Estimated by a model fitted to DFT

Task: estimate the estimated HSE result for substitutional Re on the Al site next to interstitial Cu in α-aluminum oxide [R-3c, #167] (remark: shallow levels aren't counted).
Answer: charge-state transition level (4+/3+) referenced to the VBM 1.82 eV

Task: estimate the ML-predicted HSE result for C on O's site next to a vacancy of O in HfSiO4 [I41/amd] (remark: shallow levels aren't counted).
Answer: charge-state transition level (8+/6+) referenced to the VBM 1.23 eV

Task: estimate the ML-estimated HSE result for substitutional C on the O site next to substitutional Cd on the Si site in disilicon dinitride oxide [Cmc21, #36] (remark: shallow levels aren't counted).
Answer: charge-state transition level (2−/3−) referenced to the VBM 4.51 eV

Q: What does surrogate HSE give for substitutional Ag on the Ga site next to interstitial Be in monoclinic gallium(III) oxide (remark: shallow levels aren't counted)?
A: The charge-state transition level (2+/+) referenced to the VBM is 0.55 eV.